Estimates for ideal, clean interfaces

tetragonal Ti5Te4(110) deposited on zircon-type HfSiO4(110) by surrogate r2SCAN+rVV10 (remark: this method failed a lab check: work of separation) -> ideal work of separation (W_sep) 0.39 J/m2
cubic ZrC(100) deposited on cubic LaPb3(100) by surrogate r2SCAN+rVV10 -> ideal work of separation (W_sep) 1.49 J/m2
I4/mmm HfH2(101) on Im-3m Mo(111) by surrogate r2SCAN+rVV10 -> ideal work of separation (W_sep) 3 J/m2
hcp Er(0001) deposited on hexagonal HfB2(0001) by surrogate r2SCAN+rVV10 -> ideal work of separation (W_sep) 4.97 J/m2
P63/mmc Ti2AlN(0001) on P-6m2 WC(11-20) by surrogate r2SCAN+rVV10 -> ideal work of separation (W_sep) 6.24 J/m2
hexagonal Tc(10-10) deposited on H-phase Ti2AlN(10-10) by surrogate r2SCAN+rVV10 -> ideal work of separation (W_sep) 2.95 J/m2
cubic MgPd(111) deposited on CaF2-type NiSi2(111) by surrogate r2SCAN+rVV10 -> ideal work of separation (W_sep) 2.67 J/m2
tetragonal HfH2(101) deposited on monoclinic NbTe2(20-1) by surrogate r2SCAN+rVV10 -> ideal work of separation (W_sep) 0.95 J/m2
cubic Ta3Al2C(100) deposited on orthorhombic Ca2Sn(100) by surrogate r2SCAN+rVV10 (remark: this method failed a lab check: work of separation) -> ideal work of separation (W_sep) 2.04 J/m2
interface between CuZn(110) and β-silicon nitride-structured Si3N4(0001) by surrogate r2SCAN+rVV10 (remark: this method failed its lab check) -> separation work 1.37 J/m2
F-43m ZnSe(111)A on I222 Ag2BaSnS4(010) by surrogate r2SCAN+rVV10 -> ideal work of separation (W_sep) 0.79 J/m2
monoclinic TaSb2(20-1) deposited on fcc Cu(111) by surrogate r2SCAN+rVV10 -> ideal work of separation (W_sep) 2.09 J/m2
cubic YPt3(111) deposited on tetragonal Pd4S(100) by surrogate r2SCAN+rVV10 -> ideal work of separation (W_sep) 3.43 J/m2
tetragonal AgInS2(101) deposited on half-Heusler LiAlSi(110) by surrogate r2SCAN+rVV10 -> ideal work of separation (W_sep) 1.23 J/m2
Pmmn CuTe(001) on Pm-3m TbZn(110) by surrogate r2SCAN+rVV10 -> ideal work of separation (W_sep) 1.54 J/m2
P-31c Ti6O(0001) on Pm-3m NbO(100) by surrogate r2SCAN+rVV10 -> ideal work of separation (W_sep) 4.24 J/m2
trigonal Ti3O(0001) deposited on cubic Laves phase NdMg2(100) by surrogate r2SCAN+rVV10 -> ideal work of separation (W_sep) 2.79 J/m2
cubic BaSnO3(110) deposited on SiO2(100) (P41212) by surrogate r2SCAN+rVV10 -> ideal work of separation (W_sep) 2.85 J/m2
Fm-3m Pd(111) on Fm-3m LaSe(100) by surrogate r2SCAN+rVV10 -> ideal work of separation (W_sep) 3.01 J/m2
cubic YB12(110) deposited on cubic FeRh(110) by surrogate r2SCAN+rVV10 -> ideal work of separation (W_sep) 4.59 J/m2
cubic Ar(100) deposited on rhombohedral CaCN2(11-20) by surrogate r2SCAN+rVV10 -> ideal work of separation (W_sep) 0.14 J/m2
I4/mmm MoSi2(001) on P4132 Ta3Al2C(100) by surrogate r2SCAN+rVV10 -> ideal work of separation (W_sep) 4.14 J/m2
triclinic In4Sn3O12(100) deposited on tetragonal PrSF(001) by surrogate r2SCAN+rVV10 -> ideal work of separation (W_sep) 0.92 J/m2
R-3m Sb2Te3(0001) on Pbcm TlF(100) by surrogate r2SCAN+rVV10 -> ideal work of separation (W_sep) 0.28 J/m2
In(101) on Ti-ended TiB2(0001) (aluminium diboride structure) by surrogate r2SCAN+rVV10 (remark: this method has passed no lab check, and failed one on pairs that react) -> separation work 3.38 J/m2
orthorhombic BaPd(010) deposited on 3C-Ag(111) by surrogate r2SCAN+rVV10 -> ideal work of separation (W_sep) 1.2 J/m2
Fm-3m NaCl(100) on P4/nmm WO3(001) by surrogate r2SCAN+rVV10 -> ideal work of separation (W_sep) 0.23 J/m2
orthorhombic TiSi(001) deposited on t-ZrO2(101) by surrogate r2SCAN+rVV10 (remark: this method failed a lab check: work of separation) -> ideal work of separation (W_sep) 1.88 J/m2
cubic BeSe(110) deposited on rhombohedral MgTiO3(10-14) by surrogate r2SCAN+rVV10 -> ideal work of separation (W_sep) 1.31 J/m2
P63/mmc Zr(10-10) on Pna21 CdP2(100) by surrogate r2SCAN+rVV10 (remark: this method failed a lab check: work of separation) -> ideal work of separation (W_sep) 2.56 J/m2
MgCu2-type ZrW2(111) deposited on 4H-CdBr2(0001) [4H polytype] by surrogate r2SCAN+rVV10 (remark: this method failed a lab check: work of separation) -> ideal work of separation (W_sep) 1.36 J/m2
C2/c ZnSiO3(110) on P-3m1 SnS2(0001) by surrogate r2SCAN+rVV10 -> ideal work of separation (W_sep) 0.28 J/m2